ML-r2SCAN with hybrid band edges gives amorphous Dy2Si2O7 on monolayer WSe2 (remark: a learned potential made the glass; this method failed a lab check; 4f levels left out) an electron tunneling barrier of 2.15 eV.
ML-HSE06 predicts that BaGaSiO4F (space group P21/c) has an estimated band gap E$_{g}$ of 6.06 eV.
ML-r2SCAN+rVV10 with HSE06 band edges predicts that monolayer PdSe$_{2}$ on a W(111) electrode (remark: this method failed a lab check) has an n-type barrier height of 1.33 eV.
ML-r2SCAN gives amorphous SiO2/HfO2 with an oxide layer of 75% Ag and 25% Lu (remark: a learned potential made the glass; this method failed a lab check; the HfO2 is largely crystalline) a change in threshold voltage of -0.870 V.
ML-r2SCAN+rVV10 predicts that Hg8PbO10 (space group P2221) (temperature: 300) has a mean κ$_{lat}$ at 300 K with no phonon–isotope scattering (r2SCAN phonon BTE) of 1.49 W m-1 K-1.
ML-r2SCAN predicts that W$_{2}$CoIr$_{9}$ (space group No. 123) has a shear modulus of 214 GPa.
ML-r2SCAN+rVV10 predicts that CsAlC$_{9}$Te$_{2}$(010) (space group No. 14) has a surface energy of 0.13 J/m².
ML-r2SCAN+rVV10 with HSE06 band edges predicts that I4/mmm Cs2HgO2(110) on Fm-3m ZrO2(111) has a valence band step from ZrO$_{2}$ to Cs$_{2}$HgO$_{2}$ of 1.18 eV.
ML-RPBE gives the (210) surface of AlGa3CoIrRh (space group F-43m) a ΔE_N (RPBE) of 0.35 eV.
ML-r2SCAN+rVV10 predicts that a Na(110) coating on N-terminated δ-MoN-type MoN(11$\bar{2}$0) (remark: this method failed a lab check) has a reversible work per unit area to separate the interface into two free surfaces of 1.15 J/m².
ML-r2SCAN+rVV10 gives a NiAl(110) coating on anti-CdI2-type Ta$_{2}$C(0001) (remark: this method failed a lab check) a reversible work per unit area to separate the interface into two free surfaces of 4.47 J/m².
ML-r2SCAN gives Nb$_{2}$VRu$_{5}$B$_{2}$ (space group No. 127) an estimated band gap E$_{g}$ of 0.00 eV.
ML-r2SCAN predicts that NiPd/a-Al$_{2}$O$_{3}$ (remark: a learned potential made the glass) has an unrelaxed W$_{sep}$ of 1.26 J/m².
ML-HSE06 gives sulfur-site chlorine (Cl$_{\mathrm{S}}$) in LaPS (space group No. 62) (remark: further charges may be stable) an E(0/+) - E$_{VBM}$ of 0.73 eV.
ML-PBEsol predicts that La6TeO12 (space group R-3) has an estimated band gap E$_{g}$ of 2.98 eV.
ML-r2SCAN predicts that LiMo$_{8}$Si$_{16}$N$_{32}$ (space group No. 8) has a compression modulus of 112 GPa.
ML-r2SCAN with HSE06 band edges predicts that a Ti$_{3}$Sb contact to Ga$_{2}$AsP(001) (remark: this method failed a lab check) has an n-type barrier height of 0.95 eV.
ML-r2SCAN gives TiMnFe$_{4}$ (space group No. 216) a compression modulus of 145 GPa.
ML-r2SCAN+rVV10 gives C$_{16}$H$_{14}$CaO$_{7}$ (space group No. 82) a shear modulus of 7.8 GPa.
ML-r2SCAN+rVV10 gives C$_{8}$H$_{10}$F$_{2}$N$_{6}$O$_{3}$ (space group No. 2) an electron band mass of 6.8 m₀.
ML-r2SCAN+rVV10 with HSE06 band edges gives a cubic ScSe(100)/SiO$_{2}$(100) (I$\bar{4}$2d) Schottky contact, lattice match 2 (remark: this method failed a lab check) an n-type barrier height of 2.60 eV.
ML-r2SCAN gives Sc$_{9}$Sr$_{3}$O$_{2}$(02$\bar{2}$1) (space group No. 164) an E$_{vac}$ − E$_{F}$ of 2.93 eV.
ML-DD-r2SCANH with spin-orbit coupling predicts that LaAgOS (space group Pcca) has an estimated band gap E$_{g}$ of 3.23 eV.
ML-r2SCAN predicts that RaAu$_{2}$(SO$_{4}$)$_{4}$(100) (space group No. 12) (from the bulk band edges) has an E$_{vac}$ − E$_{VBM}$ of 8.68 eV.
ML-r2SCAN+rVV10 predicts that the dilute limit of Cu doping in elemental bismuth (space group No. 166) has a solution enthalpy referenced to the pure solute element of 1.65 eV.
ML-r2SCAN with hybrid band edges gives an a-HfZnO$_{3}$ gate dielectric on monolayer WSe$_{2}$ (remark: a learned potential made the glass; this method failed a lab check) an electron tunneling barrier of 1.09 eV.
ML-r2SCAN predicts that Cs$_{2}$TeIBrF$_{4}$ (space group No. 19) has a mean κ$_{lat}$ at 300 K with no phonon–isotope scattering (r2SCAN phonon BTE) of 0.310 W m-1 K-1.
ML-r2SCAN predicts that amorphous SiO$_{2}$-Y$_{2}$O$_{3}$-Al$_{2}$O$_{3}$ (molar ratio 78:12.2:9.8) (remark: a learned potential made the glass) has an E$_{form}$ of -3.12 eV atom⁻¹.
ML-r2SCAN+rVV10 with HSE06 band edges gives a Cu(111) coating on antifluorite-type Li$_{2}$O(111) an n-type barrier height of 5.14 eV.
ML-r2SCAN gives CsAlSi4Te10 (space group C2) an electronic part of the relative permittivity (ε$_{el}$) of 5.83.
ML-r2SCAN, quasi-harmonic to first order predicts that Ba$_{6}$Sr$_{2}$RhPt (space group No. 225) has a r²SCAN orientation-averaged coefficient of linear thermal expansion at 300 K of 15.7 10⁻⁶/K.
ML-r2SCAN predicts that Zn$_{8}$Fe$_{8}$PtRh(0001) (space group No. 164) has a surface energy of 1.46 J/m².